Q: What does ML-r2SCAN+rVV10 give for Os(0001) on TiO2(101) (anatase structure) (remark: this method failed a lab check)?
A: The work of separation is 1.2 J/m².

Q: What does ML-HSE give for an aluminum-on-silicon substitution (Al_Si) in tetragonal AgGaSiSe₄ (space group I-4, No. 82) (remark: further charges may be stable)?
A: The transition level above valence band (+1/0) is 0.1 eV.

Q: What does ML-HSE give for RuONCl3 (space group P63mc)?
A: The electronic permittivity is 3.5.

Q: What does ML-HSE06 with spin–orbit coupling give for the junction between AlP₀.₃₁₂₅As₀.₆₈₇₅ and Ga₀.₉₃₇₅In₀.₀₆₂₅As, strained to Ge (110) (remark: this method failed a lab check)?
A: The electron barrier from the first layer into the second is -0.1 eV.